amorphous SiO2/HfO2 with an oxide layer of 75% Sm and 25% Al / ML-DFT-r2SCAN (remark: a learned potential made the glass; this method failed a lab check; the HfO2 is largely crystalline) / threshold-voltage change (ΔVTH): -0.388 V
AgAlHg2Te4 (No. 121), Cr_Te / ML-DD-RSH-CAM (remark: further charges may be stable) / E(0/-) - E_VBM: 0.54 eV
ordered AlSb0.5As0.5(010) (No. 31) / ML-r2SCAN+rVV10 / ionisation energy: 5.20 eV
MgGaBO4 (Pnma), (100) surface / ML-DFT-r2SCAN / γ_surf: 1.35 J/m²
a-In-Ga-Ti-Zn-O (cation ratio In:Ga:Ti:Zn = 58:22:11:9) / ML-r2SCAN+rVV10 (remark: a learned potential made the glass) / Young's modulus E: 109 GPa
Ga2Rh2S9SrZn(001) (No. 4) / ML-r2SCAN+rVV10 / ionisation energy: 4.22 eV
ordered PbGe0.8Sn0.2O3 (No. 8) / ML-DFT-r2SCAN / high-frequency relative permittivity: 4.83
amorphous Nb-doped SnO2 (17 cation % Nb) / ML-r2SCAN+rVV10 (remark: a learned potential made the glass) / density: 6.20 g cm⁻³
Bi2MgMo (No. 63) / ML-DFT-r2SCAN / bulk modulus B0: 52 GPa
Ni6Rh23Sr4 (No. 12) / ML-DFT-r2SCAN / unscreened plasma frequency: 3.07 eV
Pd(111) on HfO2(−111) (baddeleyite structure) / ML-r2SCAN+rVV10 (remark: this method failed a lab check) / ideal work of separation: 1.32 J/m²
AlB2O6Sc (No. 2) / ML-DFT-HSE06 / estimated Eg: 6.46 eV
Be2Ca3Si4 (No. 12) / ML-DFT-r2SCAN / E_form: -0.45 eV/atom
amorphous germanium-antimony-tellurium (31 at.% Ge, 41 at.% Sb and 28 at.% Te) / ML-r2SCAN+rVV10 (remark: a learned potential made the glass) / density: 5.81 g cm⁻³
OV2 (No. 162) / ML-DFT-r2SCAN / modulus of rigidity: 122 GPa
copper, isolated Mn impurity / ML-DFT-r2SCAN / impurity solution energy relative to its pure element: 0.16 eV